Rough figures, taken from calculations and perturbed at random

approximate HSE gives the vacancy–Zn complex (VGa–ZnGa) in wurtzite GaN in P63mc (remark: Zn_Ga–v_Ga(-4) may not be converged; Zn_Ga–v_Ga can rearrange into a lower defect) a (-3/-4) defect level above the top of the valence band of 2.9 eV.